Rough figures, taken from calculations and perturbed at random

Crystal & System & Functional & Remark & Binding energy (positive if they attract) (v_Hf(-2) + v_O(+2) → v_Hf–v_O(0)) [eV] \\
\hline
polar orthorhombic HfO2 & vacancy on the O sublattice next to the Hf monovacancy & approximate HSE06 & the host may rearrange around v_Hf–v_O(0); v_Hf can rearrange into a lower defect & 2.36 \\